Values estimated by a neural network (not calculations).

formula; space group; theory; unscreened free-carrier plasma energy ħω_p [eV]
MgRu10Sn2; Fmmm; ML-r2SCAN; 3.55
Y-Cu-Ga compound Y₂Cu₅Ga₄; Pm, No. 6; ML-r2SCAN; 4.03
Sr-Y-Al-Ag compound SrY₁₀Al₃Ag₂; P4̄m2, No. 115; ML-r2SCAN; 1.53
Ba-Rh-Ce compound BaRh₂Ce₂; P3m1, No. 156; ML-r2SCAN; 2.03